Sr(H$_{2}$Se)(SeH)$_{2}$ [Pmc2$_{1}$] by ML-r²SCAN+rVV10 => average electron effective mass 0.68 m_0
Sc$_{4}$Sb$_{3}$ [I$\bar{4}$3d], (100) slab by ML-r²SCAN+rVV10 => electron work function 3.66 eV
MgB$_{36}$O$_{36}$ [P$\bar{3}$m1] by ML-r²SCAN+rVV10 => ΔH$_{f}$ -2.11 eV per atom
GaN covered by a-Sc$_{0.6}$Si$_{0.4}$O$_{1.7}$ by ML-r²SCAN with hybrid band edges (remark: a learned potential made the glass; this method failed a lab check) => conduction-edge offset (Sc$_{0.6}$Si$_{0.4}$O$_{1.7}$ relative to GaN) 2.78 eV
pyrite-type RuTe$_{2}$ by ML-DFT-r2SCAN => κ$_{L}$ (avg., isotopically pure, 300 K, r2SCAN-BTE) 19.4 W/mK
Ag(111) on Ti-ended Ti3SiC2(0001) (312 MAX structure) by ML-r²SCAN+rVV10 (remark: this method failed a lab check) => interfacial work of separation 3.26 J/m^2
CsLiAgBF$_{6}$ [P1] by ML-r²SCAN0 => ΔH$_{f}$ -2.85 eV per atom
Sr$_{2}$RhSe$_{3}$F [P2$_{1}$/m], $\mathrm{Vac_{F}}$ defect by ML-r²SCAN with HSE06 band edges (remark: further charges may be stable) => (1+/0) defect level above the top of the valence band 1.14 eV
Al4Se3 [Pnnm], temperature: 300 by ML-r²SCAN+rVV10 => κ$_{L}$ (avg., isotopically pure, 300 K, r2SCAN-BTE) 2.33 W/mK
Mg$_{6}$TiGeO$_{12}$ [P2$_{1}$] by ML-DFT-r2SCAN => bulk elastic modulus 149 GPa
RbHf$_{2}$(AsO$_{4}$)$_{3}$ [R$\bar{3}$c] by ML-DFT-r2SCAN => average electron effective mass 0.53 m_0
ZrRu on Si(110), with segregated B by ML-r²SCAN with HSE06 band edges (remark: this method failed a lab check) => Schottky barrier height for electrons 0.46 eV
a-La-Si-O-N (cation ratio La:Si = 87:13, N/(N+O) = 0.62) by ML-DFT-r2SCAN (remark: a learned potential made the glass) => static dielectric constant ε$_{0}$ 28.5
CsBaPSe$_{4}$ [P2$_{1}$/m], $\mathrm{Ba_{P}}$ defect by ML-DFT-HSE06 (remark: further charges may be stable) => (0/1-) defect level above the top of the valence band 0.96 eV
Ge$_{2}$La$_{2}$Te$_{5}$ [P$\bar{3}$m1], (0001) slab by ML-r²SCAN+D4 => ionization energy 5.74 eV
KAgTe [Cmcm], $\mathrm{Vac_{Te}}$ defect by ML-DD-RSH-CAM (remark: further charges may be stable) => (1+/0) defect level above the top of the valence band 0.84 eV